crystal, functional, remark, n-type SBH [eV]
VPd₃/AlGaN₂ (0001̄) contact, ML-r²SCAN with HSE06 band edges, this method failed a lab check, 2.38